According to ML-DFT-r2SCAN, ZrMn9Fe12B (Cmcm) has a zero point energy of 40.3 meV/atom.